ScInAl2O6 (R3) by ML-DFT (r2SCAN) => clamped-ion dielectric permittivity ε(∞) 3.8
LiZn3AlS5 (Cccm) by ML-DFT (r2SCAN) => clamped-ion dielectric permittivity ε(∞) 4.8
LiFeSe2 (P1) by ML-r²SCAN and r²SCAN+rVV10 => clamped-ion dielectric permittivity ε(∞) 7.1
iron oxyfluoride (FeOF) (Pmn2_1, orthorhombic) by ML-r²SCAN+U and HSE06 => clamped-ion dielectric permittivity ε(∞) 4.1
Ca23ZnSb4As4N8 (Amm2, orthorhombic) by ML-DFT (r2SCAN) => optical dielectric constant calculated with r2SCAN 8
BaCr2(P2O7)2 (P-1, triclinic) by ML-r²SCAN+U and HSE06 => clamped-ion dielectric permittivity ε(∞) 2.9
Te2SnSe7 (Pmn21) by ML-hybrid DFT (HSE06) => clamped-ion dielectric permittivity ε(∞) 10
lithium niobate (LiNbO3) (P4mm, tetragonal) by ML-r²SCAN and HSE06 => clamped-ion dielectric permittivity ε(∞) 3.9
LiMn(WO4)(OH) (P2_1/c, monoclinic) by ML-hybrid DFT (HSE06) => clamped-ion dielectric permittivity ε(∞) 4.0
ordered La3Al0.5Ga1.5FeO9 (Amm2, orthorhombic) by ML-hybrid DFT (HSE06) => clamped-ion dielectric permittivity ε(∞) 4.5
Ba6YMnTe4As3 (Cmc2_1, orthorhombic) by ML-hybrid DFT (HSE06) => clamped-ion dielectric permittivity ε(∞) 6.6
CaAl2SiS6 (Cccm, orthorhombic) by ML-DFT (r2SCAN) => optical dielectric constant calculated with r2SCAN 4.4
LiMgSiS (R-3m, rhombohedral) by ML-r²SCAN and r²SCAN+rVV10 => clamped-ion dielectric permittivity ε(∞) 6.5
In8V7O28(NO4) (Cmm2, orthorhombic) by ML-DFT (r2SCAN) => optical dielectric constant calculated with r2SCAN 3.8
Au2SiS3 (Pnnm) by ML-hybrid DFT (HSE06) => clamped-ion dielectric permittivity ε(∞) 5.7
Be6GeO8 (P-42m) by ML-HSE06, on the structure from r²SCAN+U => clamped-ion dielectric permittivity ε(∞) 3.0
Ba2Y2AlZnH16Ir (Imm2, orthorhombic) by ML-DFT (r2SCAN) => clamped-ion dielectric permittivity ε(∞) 5.4
NaCa4B3N6 (Im-3m, cubic) by ML-DFT (r2SCAN) => clamped-ion dielectric permittivity ε(∞) 4.0
MgTl2F12 (magnesium thallium fluoride) (P-1, triclinic) by ML-hybrid DFT (HSE06) => clamped-ion dielectric permittivity ε(∞) 2.5
CuScSb2S5 (Cmc21) by ML-DFT (r2SCAN) => clamped-ion dielectric permittivity ε(∞) 10
LaPaTe4 (R-3m) by ML-HSE06, on the structure from r²SCANh => optical dielectric constant ε_∞ calculated with HSE06 12
TiPb4S3O16 (C2) by ML-DFT (r2SCAN) => clamped-ion dielectric permittivity ε(∞) 4.0
Hg(PF6)Br (R-3m, rhombohedral) by ML-r²SCAN and r²SCAN+rVV10 => clamped-ion dielectric permittivity ε(∞) 2.7
Zn4Sb2O9 (I-4, tetragonal) by ML-hybrid DFT (HSE06) => clamped-ion dielectric permittivity ε(∞) 3.8
MoSb2O6 (P4_2/mnm, tetragonal) by ML-hybrid DFT (HSE06) => clamped-ion dielectric permittivity ε(∞) 7.1
TlCu5V3O13 (thallium copper vanadium oxide) (P-1, triclinic) by ML-DFT (r2SCAN) => optical dielectric constant calculated with r2SCAN 5.4
Ruddlesden-Popper SrSm2Al2O7 by ML-DFT (r2SCAN) => clamped-ion dielectric permittivity ε(∞) 4.0
Ca5Mg4(AsO4)6 (I4_122, tetragonal) by ML-DFT (r2SCAN) => clamped-ion dielectric permittivity ε(∞) 3.0
Li8CO6 (P6_3cm, hexagonal) by ML-DFT (r2SCAN) => clamped-ion dielectric permittivity ε(∞) 2.5
Nd(OH)2Br (P1) by ML-DFT (r2SCAN) => clamped-ion dielectric permittivity ε(∞) 3.5
As2H (C2/m) by ML-DFT (r2SCAN) => optical dielectric constant calculated with r2SCAN 7.8
Li7Ca8Lu8Mg24AgN32 (P2_1/c, monoclinic) by ML-hybrid DFT (HSE06) => clamped-ion dielectric permittivity ε(∞) 5.4